formula & symmetry & theory & remark & result \\
\hline
NaCu2Ga2SbTe4 & C2 & ML-GW (G0W0 from r2SCAN) & - & predicted band gap 1.07 eV \\
amorphous Ge–Te–S (21 at.% Ge, 8 at.% Te and 71 at.% S) & - & ML-r2SCAN+D3 & a learned potential made the glass & predicted gap without tail states 2.07 eV \\
Cd(0001) on LiF(110) (rock salt structure) & - & ML-r2SCAN+rVV10 & this method failed a lab check & work of separation 0.37 J/m² \\
(010)-oriented Ga$_5$Ir$_6$Sc surface & Cmmm, No. 65 & ML-r²SCAN & - & work function 4.82 eV \\